Neural-network predictions for materials that may not exist:

When a film of rhombohedral RbLuO2(10-14) on rhombohedral strontium nitride bromide (0001) is calculated with ML-r2SCAN+rVV10 with HSE06 band edges, the valence-band offset (RbLuO2 minus Sr2NBr) is 0.82 eV. We ran ML-r2SCAN on the (103) surface of RbNa2TaO4 in I-42m and found that its VBM depth below vacuum is 4.64 eV. When amorphous La57Y22Ti13Hf8 oxide is calculated with ML-r2SCAN+rVV10 (remark: a learned potential made the glass), the material density is 6.04 g/cm^3. When a (011) slab of ZrNbSi2 in Pmc21 is calculated with ML-PBEsol, the work function is 4.10 eV.